At the ML-r²SCAN level, barium orthotitanate (Ba$_2$TiO$_4$) (P2$_1$/m, no. 11) shows a low-frequency dielectric constant of 12.5.

According to ML-r2SCAN+rVV10, GaAs(110) covered by K(100) (remark: this method failed a lab check) has a work of separation W$_{sep}$ of 0.72 J/m2.

At the ML-r²SCAN level, Y3AuO6 (C2/m) (at 300 K) shows a κ$_{lat}$ without phonon-isotope scattering of 6.7 W/m-K.

At the ML-r2SCAN+rVV10 level, the (001) surface of SiBrF3 (Cmc21) shows an E$_{surf}$ of 0.08 J/m2.

At the ML-r²SCAN level, Ba$_5$Ga$_2$Sn (I4/mcm, no. 140) shows a bare plasma frequency ω$_{pl}$ of 1.42 eV.

According to ML-r²SCAN, Ti$_2$Mn$_3$As$_4$ (Cm, no. 8) has a bare plasma frequency ω$_{pl}$ of 1.81 eV.

According to ML-r²SCAN, V2Co2GeAs3 (Pmc21) has a formation energy of -0.32 eV per atom.

According to ML-r2SCAN+rVV10 with HSE06 band edges, CuPd(110) bonded to scheelite-type SrMoO$_4$(001) has an n-type Schottky barrier of 1.20 eV.

At the ML-r2SCAN+U level, K$_3$Mg$_2$Cl$_7$ (I4/mmm, no. 139) shows an estimated band gap of 5.53 eV.

According to ML-r2SCAN+rVV10, Ag$_2$Sc$_3$AsTe$_4$ (R$\bar{3}$m, no. 166) has a bulk modulus K of 65 GPa.

According to ML-r2SCAN on a learned potential's paths, Ge migration by the interstitial mechanism in PtGe2 (Pnnm) (path: the easiest) has an E$_{mig}$ of 0.27 eV.

At the ML-r²SCAN level, the (110) surface plane of YbNi$_2$Be$_2$O (I4/mmm, no. 139) shows a work function φ of 3.72 eV.

According to ML-r²SCAN, the rhombohedral In<sub>2</sub>TbCa<sub>2</sub>As<sub>2</sub>(01-15) surface (R-3m, #166) has an E$_{surf}$ of 0.57 J/m2.

At the ML-r2SCAN+rVV10 level, the (010) surface plane of TlLuMo$_2$O$_8$ (Pca2$_1$, no. 29) shows an E$_{vac}$ − E$_{VBM}$ of 6.97 eV.

According to ML-r2SCAN+rVV10, Pt$_7$Se$_2$ (P2$_1$/c, no. 14) has a formation energy of -0.05 eV per atom.

At the ML-r²SCAN level, a single manganese impurity atom in fcc platinum shows an enthalpy of dissolution of the solute from its elemental form of -2.15 eV.